{"compound": "interface between La0.6Be0.4O1.3 and 4H-SiC", "method": "ML-r2SCAN with hybrid band edges", "remark": "a learned potential made the glass; this method failed a lab check", "electron barrier [eV]": 0.60}
{"compound": "rhombohedral Ni3ZnO4", "space_group": "R-3m", "method": "ML-r²SCAN", "static dielectric constant": 14.1}
{"compound": "BO0.797N0.468 glass", "method": "ML-r2SCAN with HSE06's shift", "remark": "a learned potential made the glass; this method failed a lab check", "estimated Tauc gap [eV]": 5.39}
{"compound": "cubic ErSb (100) deposited on monoclinic NdSe2 (100)", "method": "ML-r2SCAN+rVV10 with HSE06 band edges", "remark": "this method failed a lab check; 4f levels left out", "electron barrier [eV]": -0.14}
{"compound": "tetragonal GeSi3", "space_group": "P-4m2", "system": "arsenic-on-germanium substitution", "method": "ML-r2SCAN with HSE06 band edges", "remark": "further charges may be stable", "transition level above valence band (+1/0) [eV]": 0.90}
{"compound": "LiInSnTe4", "space_group": "I-4", "method": "ML-r2SCAN+rVV10", "formation energy [eV per atom]": -0.47}
{"compound": "monoclinic InTaO4", "space_group": "P2/c", "system": "tungsten-on-tantalum substitution", "method": "ML-r2SCAN with HSE06 band edges", "remark": "further charges may be stable", "transition level above valence band (+1/0) [eV]": 4.02}
{"compound": "monoclinic YAgO2 (100)", "space_group": "P21/c", "method": "ML-r²SCAN", "surface energy [J/m²]": 0.87}
{"compound": "Ti3WN6", "space_group": "Cmc21", "method": "ML-r²SCAN", "mean lattice thermal conductivity with one isotope of each element at 300 K by the Boltzmann equation in r2SCAN [W/(m K)]": 4.7}
{"compound": "amorphous Ge29Si11Sb3Se45Te12", "method": "ML-r2SCAN+D3", "remark": "a learned potential made the glass", "estimated gap without tail states [eV]": 1.51}
{"compound": "amorphous In64Co24Ta12 oxide", "method": "ML-r²SCAN", "remark": "a learned potential made the glass", "static dielectric constant": 17.0}
{"compound": "Al11Se54Hf35 glass", "method": "ML-r2SCAN+rVV10", "remark": "a learned potential made the glass", "formation energy [eV/atom]": -1.28}
{"compound": "Ti2Nb3Mg", "space_group": "Pnnm", "method": "ML-r²SCAN", "phonon-limited resistivity at 300 K [μΩ cm]": 89}
{"compound": "β-In0.5Al1.5O3/β-Ga2O3 heterostructure on β-Al0.75In0.5Ga0.75O3(010)", "method": "an ML model of a dielectric-dependent hybrid + SOC", "remark": "this method failed a lab check", "hole barrier from the first layer into the second [eV]": -0.28}
{"compound": "cubic Ge3N4", "space_group": "Fd-3m", "method": "ML-r²SCAN", "hole mass [m_e]": 1.16}
{"compound": "ML SnS2/Re (10-10)", "method": "ML-r2SCAN+rVV10 with HSE06 band edges", "remark": "this method failed a lab check", "electron barrier [eV]": 0.87}